Surrogate-model predictions for known or invented materials.

With ML-HSE06+SOC, we obtain for GeSb2Se4 (R-3m) an average electron effective mass of 0.162 m0.
With ML-DFT (r2SCAN), we obtain for a neutral N vacancy in Mn4ZrN5 (I4/m) (N-rich) a formation energy E_f of 0.95 eV.